HfRa<sub>12</sub>Si<sub>3</sub>Te<sub>20</sub> in No. 2
functional: ML-r²SCAN and r²SCAN+rVV10
high-frequency dielectric constant: 6.4

AgScGeTe<sub>3</sub> in No. 11
functional: ML-hybrid DFT (HSE06)
high-frequency dielectric constant: 14

CaSrGeO<sub>4</sub> in No. 164
functional: ML-hybrid DFT (HSE06)
high-frequency dielectric constant: 3.0

trizinc diphosphide in No. 206
functional: ML-DFT (r2SCAN)
optical dielectric constant calculated with r2SCAN: 12

RbAlBi2Se7 in P2
functional: ML-r²SCAN+rVV10 and PBEsol
high-frequency dielectric constant: 10

V<sub>4</sub>YGd<sub>3</sub>O<sub>16</sub> in No. 21
functional: ML-DFT (r2SCAN)
high-frequency dielectric constant: 4.1

Cs<sub>2</sub>AsCl<sub>5</sub> in No. 62
functional: ML-DFT (r2SCAN)
optical dielectric constant calculated with r2SCAN: 3.1

In(NH3)F3 in P1
functional: ML-hybrid DFT (HSE06)
high-frequency dielectric constant: 2.4

RbB5O6(OH)4·2H2O in Aea2
functional: ML-r²SCAN and r²SCAN+rVV10
high-frequency dielectric constant: 2.2

aluminum fluoride oxide in No. 31
functional: ML-r²SCAN+U and HSE06
high-frequency dielectric constant: 2.4

PdSiF<sub>6</sub> in No. 8
functional: ML-r²SCAN+U and HSE06
high-frequency dielectric constant: 2.3

CuY<sub>2</sub>NaS<sub>4</sub> in No. 63
functional: ML-hybrid DFT (HSE06)
high-frequency dielectric constant: 5.5